Surrogate-model predictions for materials that may not exist.

Within ML-r2SCAN meta-GGA, BaLa15Cu2Sn18 (Pmmm) is found to have a states at Fermi level with spin-orbit coupling of 0.443 per eV per atom.